Cs₂K₂CaBi₂ [R3̄m] | ML-r²SCAN+rVV10 (remark: without LO-TO splitting) | maximum zone-center phonon frequency (no LO-TO splitting) 175 cm-1